CuSc$_{2}$Pd$_{5}$O$_{14}$ (space group P$\bar{1}$, triclinic) / ML-r²SCAN+U / shear modulus 65 GPa
PbNiUO6 (space group P312) / ML-r²SCAN+U / shear modulus 55 GPa
BiO(HCO3) (space group P21/c) / ML-r²SCAN+rVV10 / shear modulus 25 GPa
MgBeZn$_{2}$S$_{4}$ (space group I$\bar{4}$2m, tetragonal) / ML-r²SCAN / shear modulus 36 GPa
ZrCoSi$_{2}$ (space group Pbam, orthorhombic) / ML-r²SCAN / shear modulus 110 GPa
Rb$_{2}$Sn$_{2}$S$_{3}$ (space group I2$_{1}$3, cubic) / ML-r²SCAN+rVV10 / shear modulus 7 GPa
K$_{2}$LaUS$_{4}$ (space group P2/m, monoclinic) / ML-r²SCAN+rVV10 / shear modulus 26 GPa
Ni$_{2}$La$_{3}$V(PO$_{4}$)$_{6}$ (space group P1, triclinic) / ML-r²SCAN+U / shear modulus 41 GPa
Sr$_{2}$AgPd$_{3}$ (space group Cm, monoclinic) / ML-r²SCAN / shear modulus 26 GPa
Sr2Re4GaSb3 (space group P-4m2) / ML-r²SCAN / shear modulus 44 GPa
Sr$_{2}$MgBe$_{6}$Al$_{3}$P$_{9}$ (space group P6$_{3}$, hexagonal) / ML-r²SCAN / shear modulus 55 GPa
AlPaBr$_{6}$Cl$_{2}$ (space group Pm, monoclinic) / ML-r²SCAN+rVV10 / shear modulus 4.5 GPa